Surrogate-model predictions

{"formula": "film of YMg(110) (Pm-3m) on Mo2N(001) (I4_1/amd)", "xc": "surrogate r2SCAN+rVV10", "work of separation [J/m²]": 3.03}